{"compound": "LaSnAu3Br12F2", "space_group": "P2_1", "method": "ML-r2SCAN meta-GGA", "high-frequency dielectric constant": 4.76}
{"compound": "La2CuGaSe5", "space_group": "Cmc2_1", "system": "Mg(Ga)", "method": "ML-HSE06 hybrid DFT", "remark": "further charges may be stable", "(0/+) CTL above the VBM [eV]": 0.06}
{"compound": "CeMn4Zr8", "space_group": "I4/mmm", "system": "(112) surface", "method": "an ML model of the study of adsorption in HSE06+D4 (starting from r2SCAN's structures)", "ΔE_H* (HSE06+D4) [eV]": -1.21}
{"compound": "a-Ti-Si-P-O (cation ratio Ti:Si:P = 57:30:13)", "method": "ML-r2SCAN+rVV10", "remark": "a learned potential made the glass", "volumetric mass density [g/cm3]": 3.03}
{"compound": "Y2TiCo3Si3", "space_group": "P6mm", "method": "ML-r2SCAN meta-GGA", "enthalpy of formation [eV/atom]": -0.68}
{"compound": "TiVGaN", "space_group": "P-3m1", "system": "(10-13) face", "method": "ML-RPBE", "E_ads(N) from RPBE [eV]": -1.46}
{"compound": "C11H13Bi5O6", "space_group": "P-1", "method": "ML-r2SCAN+rVV10", "average electron effective mass [m_e]": 1.38}
{"compound": "ML InSe/HfTe2", "method": "ML-r2SCAN+rVV10", "ideal work of separation (unrelaxed) [J/m^2]": 0.26}
{"compound": "Ti2N on Ge(111)", "method": "ML-r2SCAN with HSE06 band edges", "remark": "this method failed a lab check", "φBn [eV]": 0.53}
{"compound": "Sr5Pd4S", "space_group": "Immm", "system": "interchange of one S atom and one Pd atom, charge: 0", "method": "ML-r2SCAN meta-GGA", "formation energy of a pair of neighbouring anti-site defects [eV]": 1.49}
{"compound": "HfTi10Sb6As2Pd7", "space_group": "P6_3mc", "method": "ML-r2SCAN meta-GGA", "elastic shear modulus [GPa]": 53}
{"compound": "Ca6NiN5", "space_group": "P6_3/mcm", "method": "ML-r2SCAN meta-GGA", "average electron effective mass [m_e]": 6.1}
{"compound": "In0.8125Al0.1875As0.1875P0.8125/Ge heterostructure on a (110) Ge substrate", "method": "ML-HSE06 + spin-orbit coupling", "remark": "this method failed a lab check", "electron barrier from In0.8125Al0.1875As0.1875P0.8125 into Ge [eV]": -0.07}
{"compound": "Pmmn Cu3Al(100) on Pm-3m AuZn(100)", "method": "ML-r2SCAN+rVV10", "remark": "this method failed a lab check", "work of separation [J/m^2]": 2.66}
{"compound": "a-Si18.2Ta9.8Al5.7O59.6N6.6", "method": "an ML model of a learned potential", "volumetric mass density [g/cm3]": 3.87}
{"compound": "amorphous SiO2/HfO2 with an oxide layer of 75% Na and 25% Sn", "method": "ML-r2SCAN meta-GGA", "remark": "a learned potential made the glass; this method failed a lab check; the HfO2 is largely crystalline", "threshold voltage shift [V]": -1.262}